ML-r²SCAN+rVV10 gives the (110) surface plane of VSe4I (C2/c) a workfunction of 5.27 eV.

ML-r²SCAN+rVV10 gives Be4H14Se4HgN2 (P21/c) an effective mass of electrons of 0.59 m₀.

ML-HSE gives Sr4Ca2Pb3O12 (Pm) a static dielectric constant of 18.4.

ML-r²SCAN predicts that the (010) surface plane of MgPd3Au4 (C222) has a surface energy γ of 1.21 J m⁻².